Estimates, from a fitted model

For each compound: ML-estimated formation enthalpy [eV atom⁻¹]; ML-estimated average atomic volume [Å³]; ML-estimated Debye temperature [K]; ML-estimated Young's modulus [GPa]; ML-estimated room-temperature thermal conductivity [W/(m K)]
MoRh8 = -0.11 13.9 466 382 61
Ag2Re = 0.34 16.3 279 165 42.6
VSi3 = -0.31 13.2 741 316 17.9
AlH3N2 = -0.64 9.7 549 60 7.5
V9Ni = -0.09 13.5 422 155 21.5
Cs2CeEu2AgF12 = -3.61 17.4 229 50 1.34
PbSe4 (No. 194) = -0.18 27 155 34.1 0.63
Li4SiP2W2O15 = -2.53 11.6 446 103 2.01